Surrogate-model predictions

estimated r2SCAN+rVV10 predicts that R-3m Y2C(10-14) on P63/mmc Mo2GaC(0001) has a work per unit area to separate the interface into two free surfaces of 3.18 J/m2. estimated r2SCAN+rVV10 gives Pnma PdGe(101) deposited on Pm$\bar{3}$m SrMg(100) a work per unit area to separate the interface into two free surfaces of 2.21 J/m2. estimated r2SCAN+rVV10 predicts that Pnnm FeAs2(001) on Fd-3m Ge(110) has a work per unit area to separate the interface into two free surfaces of 1.87 J/m2. estimated r2SCAN+rVV10 gives R$\bar{3}$m KDyS$_{2}$(0001) deposited on P4/nmm PbBrF(001) a work per unit area to separate the interface into two free surfaces of 0.22 J/m2. estimated r2SCAN+rVV10 predicts that P4mm PbTiO$_{3}$(100) deposited on R$\bar{3}$m Ca$_{2}$PI(10$\bar{1}$4) has a work per unit area to separate the interface into two free surfaces of 1.03 J/m2. estimated r2SCAN+rVV10 predicts that P6/mmm HfB$_{2}$(10$\bar{1}$1) deposited on R32 Ni$_{3}$Se$_{2}$(10$\bar{1}$1) has a work per unit area to separate the interface into two free surfaces of 2.48 J/m2. estimated r2SCAN+rVV10 predicts that R$\bar{3}$m RbTmO$_{2}$(10$\bar{1}$4) deposited on R$\bar{3}$ Y$_{6}$WO$_{12}$(11$\bar{2}$0) has a work per unit area to separate the interface into two free surfaces of 1.12 J/m2. estimated r2SCAN+rVV10 predicts that P$\bar{3}$m1 SrMg$_{2}$Bi$_{2}$(0001) deposited on Fm$\bar{3}$m Na$_{2}$S(111) has a work per unit area to separate the interface into two free surfaces of 1.04 J/m2. estimated r2SCAN+rVV10 predicts that Pm$\bar{3}$m NbIr$_{3}$(111) deposited on Pm$\bar{3}$m ThTe(110) has a work per unit area to separate the interface into two free surfaces of 3.09 J/m2. estimated r2SCAN+rVV10 predicts that Fd$\bar{3}$m PrMg$_{2}$(110) deposited on Cc Cu$_{2}$GeS$_{3}$(010) (remark: this method failed a lab check: work of separation) has a work per unit area to separate the interface into two free surfaces of 2.26 J/m2. estimated r2SCAN+rVV10 gives TiN(001) on LaInO3(001) (orthorhombic perovskite structure) (remark: this method failed a lab check: a work of adhesion's change between two substrates) a reversible work per unit area to separate the interface into two free surfaces of 1.93 J/m2. estimated r2SCAN+rVV10 predicts that P6/mmm LaGa$_{2}$(0001) deposited on Pm$\bar{3}$m NdZn(111) has a work per unit area to separate the interface into two free surfaces of 2.27 J/m2. estimated r2SCAN+rVV10 predicts that Pnma CsPbBr$_{3}$(010) deposited on I4/mmm SnF$_{4}$(001) has a work per unit area to separate the interface into two free surfaces of 0.32 J/m2. estimated r2SCAN+rVV10 predicts that P6$_{3}$/mmc Dy(10$\bar{1}$0) deposited on P4$_{2}$/n Nb$_{3}$Si(100) has a work per unit area to separate the interface into two free surfaces of 3.06 J/m2. estimated r2SCAN+rVV10 predicts that I4/m Nb$_{5}$Te$_{4}$(110) deposited on Pm$\bar{3}$m SmRh(100) has a work per unit area to separate the interface into two free surfaces of 2.1 J/m2. estimated r2SCAN+rVV10 predicts that P6$_{3}$/mmc LaSeF(0001) deposited on R$\bar{3}$m CuRhO$_{2}$(10$\bar{1}$4) has a work per unit area to separate the interface into two free surfaces of 1.18 J/m2. estimated r2SCAN+rVV10 gives Imma BaAg$_{2}$(011) deposited on P6$_{3}$/mmc Nb$_{2}$AlC(0001) a work per unit area to separate the interface into two free surfaces of 2.11 J/m2. estimated r2SCAN+rVV10 predicts that Fd$\bar{3}$m Lu$_{2}$Sn$_{2}$O$_{7}$(110) deposited on F$\bar{4}$3m BeTe(110) has a work per unit area to separate the interface into two free surfaces of 0.73 J/m2. estimated r2SCAN+rVV10 gives P4/mmm CuAu(001) deposited on P2$_{1}$/c TaON(11$\bar{1}$) (remark: this method failed a lab check: work of separation) a work per unit area to separate the interface into two free surfaces of 2.01 J/m2. estimated r2SCAN+rVV10 gives I4/mmm TiGa$_{3}$(001) deposited on I4/mcm CoSn$_{2}$(110) a work per unit area to separate the interface into two free surfaces of 2.05 J/m2. estimated r2SCAN+rVV10 predicts that Fm$\bar{3}$m K$_{2}$Pt(111) deposited on Pnma SnS(100) has a work per unit area to separate the interface into two free surfaces of 0.5 J/m2. estimated r2SCAN+rVV10 predicts that Im-3m Li(110) on I-43d Sc4C3(110) (remark: this method failed a lab check: work of separation) has a work per unit area to separate the interface into two free surfaces of 1.37 J/m2. estimated r2SCAN+rVV10 gives Pm$\bar{3}$m NbO(100) deposited on Pm$\bar{3}$m Ti$_{3}$AlC(110) a work per unit area to separate the interface into two free surfaces of 4.58 J/m2. estimated r2SCAN+rVV10 gives I$\bar{4}$2d AgGaS$_{2}$(101) deposited on Pbca PdSe$_{2}$(001) a work per unit area to separate the interface into two free surfaces of 0.4 J/m2. estimated r2SCAN+rVV10 predicts that P-421m BaS3(001) on P-3m1 Nd2O2Se(0001) has a work per unit area to separate the interface into two free surfaces of 0.56 J/m2. estimated r2SCAN+rVV10 predicts that Pnma PdSi(011) on Fm-3m AgBr(111) (remark: this method failed a lab check: work of separation) has a work per unit area to separate the interface into two free surfaces of 0.96 J/m2. estimated r2SCAN+rVV10 gives P2$_{1}$/c SrBiO$_{3}$(10$\bar{1}$) deposited on I$\bar{4}$2d AgInSe$_{2}$(110) a work per unit area to separate the interface into two free surfaces of 1 J/m2. estimated r2SCAN+rVV10 predicts that R$\bar{3}$m Bi(0001) deposited on P6$_{3}$/mmc Hf$_{3}$Al$_{3}$C$_{5}$(0001) has a work per unit area to separate the interface into two free surfaces of 1.24 J/m2. estimated r2SCAN+rVV10 predicts that Ta(110) on an orthorhombic perovskite-type LaGaO$_{3}$(010) substrate (remark: this method failed a lab check: a work of adhesion's change between two substrates) has a reversible work per unit area to separate the interface into two free surfaces of 3.54 J/m2. estimated r2SCAN+rVV10 gives C2/m NbSb$_{2}$(001) deposited on Pm$\bar{3}$m Ni$_{3}$Ge(110) a work per unit area to separate the interface into two free surfaces of 4.09 J/m2. estimated r2SCAN+rVV10 predicts that Fm$\bar{3}$m KF(100) deposited on P4$_{1}$2$_{1}$2 SiO$_{2}$(001) has a work per unit area to separate the interface into two free surfaces of 0.74 J/m2. estimated r2SCAN+rVV10 predicts that I$\bar{4}$2m V$_{3}$S(110) deposited on Fm$\bar{3}$m Li$_{3}$Sb(100) (remark: this method failed a lab check: work of separation) has a work per unit area to separate the interface into two free surfaces of 1.32 J/m2.